Surrogate-model predictions

According to estimated r2SCAN+rVV10, cubic GaAs (111)A/trigonal La2O2S (0001) has a work of separation W_sep of 1.27 J m-2.

According to estimated r2SCAN+rVV10, cubic HfB12 (100)/cubic KBr (100) (remark: this method failed a lab check: work of separation) has a work of separation W_sep of 0.43 J m-2.

At the estimated r2SCAN+rVV10 level, a Co (0001)/rock salt-type TaC (110) stack (remark: this method has passed no lab check, and failed one on pairs that react) shows a work of separation W_sep of 4.5 J m-2.

At the estimated r2SCAN+rVV10 level, F-43m AlSb(100) on Fd-3m CoCr2O4(100) shows a work of separation W_sep of 2.57 J m-2.

At the estimated r2SCAN+rVV10 level, cubic LaPt2 (111)/tetragonal Pt3Ge (101) shows a work of separation W_sep of 3.69 J m-2.

According to estimated r2SCAN+rVV10, Immm V3B4(001) on P42/mnm RuO2(110) has a work of separation W_sep of 5.18 J m-2.

At the estimated r2SCAN+rVV10 level, orthorhombic TiGe2 (111)/hexagonal AuSn (10-10) shows a work of separation W_sep of 1.31 J m-2.

At the estimated r2SCAN+rVV10 level, β-Co (110)/orthorhombic Ir2Si (001) shows a work of separation W_sep of 3.76 J m-2.